# Output of a DFT surrogate for known or invented materials (not calculations)

We ran ML-r2SCAN meta-GGA on BaSr4O5 (space group R3m) and found that its bulk modulus K is 87 GPa. We ran ML-r2SCAN meta-GGA on the (Ge_Ir + Ir_Ge) defect complex in Ir2Ge3 (space group Pbcn) (charge: 0) and found that its formation energy of a pair of neighbouring anti-site defects is 3.33 eV.